Estimated by a model fitted to DFT

- m-HfO2, Cd(Hf)-In(Hf) associate: ML-HSE06 hybrid DFT (remark: shallow levels aren't counted) transition level ε(0/-1) measured from the VBM 0.81 eV
- α-Al2O3 (R-3c, #167), C(Al)-Cu(i) associate: ML-HSE06 hybrid DFT E_b (isolated defects minus complex) for C(Al) (q = -1) + Cu(i) (q = +1) -> (C(Al)–Cu(i)) (q = 0) 2.8 eV